Approximate values from a learned model for materials that may not exist:

amorphous Mo89Bi11 oxide by ML-r²SCAN (remark: a learned potential made the glass) -> DC dielectric constant 14.6
amorphous Al42Hf32Ta26 oxide by ML-r²SCAN (remark: a learned potential made the glass) -> DC dielectric constant 14.4
glassy Si–C–F (54 at.% Si, 37 at.% C and 9 at.% F, 2.418 g/cc) by ML-r²SCAN (remark: a learned potential made the glass) -> DC dielectric constant 12.6
glassy hafnium barium titanium oxide (Ba/(Hf+Ba+Ti) = 0.24, Ti/(Hf+Ba+Ti) = 0.15) by ML-r²SCAN (remark: a learned potential made the glass) -> DC dielectric constant 17.2
glassy silicon aluminum barium yttrium oxide (Al/(Si+Al+Ba+Y) = 0.27, Ba/(Si+Al+Ba+Y) = 0.14, Y/(Si+Al+Ba+Y) = 0.08) by ML-r²SCAN (remark: a learned potential made the glass) -> DC dielectric constant 7.42
glassy barium bismuth oxide (Bi/(Ba+Bi) = 0.5) by ML-r²SCAN (remark: a learned potential made the glass) -> DC dielectric constant 16.2
amorphous Nb91Na9 oxide by ML-r²SCAN (remark: a learned potential made the glass) -> DC dielectric constant 23.3
glassy Sn-doped ZnO (16 cation % Sn) by ML-r²SCAN (remark: a learned potential made the glass) -> DC dielectric constant 13.4
glassy silicon aluminum strontium oxide (Al/(Si+Al+Sr) = 0.1, Sr/(Si+Al+Sr) = 0.09) by ML-r²SCAN (remark: a learned potential made the glass) -> DC dielectric constant 5.01
glassy tin zinc germanium oxide (Zn/(Sn+Zn+Ge) = 0.24, Ge/(Sn+Zn+Ge) = 0.13) by ML-r²SCAN (remark: a learned potential made the glass) -> DC dielectric constant 13.9
glassy hafnium magnesium niobium oxide (Mg/(Hf+Mg+Nb) = 0.31, Nb/(Hf+Mg+Nb) = 0.03) by ML-r²SCAN (remark: a learned potential made the glass) -> DC dielectric constant 17.6
glassy tin barium yttrium oxide (Ba/(Sn+Ba+Y) = 0.19, Y/(Sn+Ba+Y) = 0.18) by ML-r²SCAN (remark: a learned potential made the glass) -> DC dielectric constant 14.5
glassy zirconium aluminum titanium oxide (Al/(Zr+Al+Ti) = 0.07, Ti/(Zr+Al+Ti) = 0.06) by ML-r²SCAN (remark: a learned potential made the glass) -> DC dielectric constant 23.1
glassy tantalum hafnium silicon oxide (Hf/(Ta+Hf+Si) = 0.45, Si/(Ta+Hf+Si) = 0.06) by ML-r²SCAN (remark: a learned potential made the glass) -> DC dielectric constant 16.9
amorphous Si58Ga26Nb16 oxide by ML-r²SCAN (remark: a learned potential made the glass) -> DC dielectric constant 6.23
amorphous Ti50La32Al18 oxide by ML-r²SCAN (remark: a learned potential made the glass) -> DC dielectric constant 22.4
glassy tantalum zinc titanium oxide (Zn/(Ta+Zn+Ti) = 0.12, Ti/(Ta+Zn+Ti) = 0.09) by ML-r²SCAN (remark: a learned potential made the glass) -> DC dielectric constant 19.6
amorphous Ta89Hf7Ti4 oxide by ML-r²SCAN (remark: a learned potential made the glass) -> DC dielectric constant 19.2
glassy PON (34.2 at.% P, 26.3 at.% O and 39.5 at.% N) by ML-r²SCAN (remark: a learned potential made the glass) -> DC dielectric constant 7.00
glassy lead aluminum zirconium oxide (Al/(Pb+Al+Zr) = 0.14, Zr/(Pb+Al+Zr) = 0.08) by ML-r²SCAN (remark: a learned potential made the glass) -> DC dielectric constant 18.7
glassy aluminum zirconium niobium oxide (Zr/(Al+Zr+Nb) = 0.41, Nb/(Al+Zr+Nb) = 0.04) by ML-r²SCAN (remark: a learned potential made the glass) -> DC dielectric constant 15.4
glassy LaSiON (39.5 at.% La, 3.9 at.% Si, 35.7 at.% O and 20.9 at.% N) by ML-r²SCAN (remark: a learned potential made the glass) -> DC dielectric constant 28.0
amorphous Si49La28C17Zr6 oxynitride with 56% N by ML-r²SCAN (remark: a learned potential made the glass) -> DC dielectric constant 15.1
glassy SiZrAlON (24.6 at.% Si, 12.3 at.% Zr, 2.8 at.% Al, 24.7 at.% O and 35.6 at.% N) by ML-r²SCAN (remark: a learned potential made the glass) -> DC dielectric constant 12.8